Machine-learning estimates, not calculations

{"compound": "α-quartz SiO2", "system": "C replacing an O atom next to Sr replacing a Si atom", "method": "surrogate HSE06", "remark": "shallow levels aren't counted", "CBM-referenced depth of ε(+1/0) [eV]": 3.98}